Surrogate-model predictions

Compound & Symmetry & Case & Functional & Remark & Transition level above valence band (+1/0) [eV] \\
\hline
β-Ga2O3 & C2/m & As on O's site next to N on O's site & estimated HSE06 hybrid DFT & shallow levels aren't counted & 2.35 \\
monoclinic HfO2 & P21/c & Li on Hf's site next to Ta on Hf's site & ML-HSE06 hybrid DFT & shallow levels aren't counted & 0.93 \\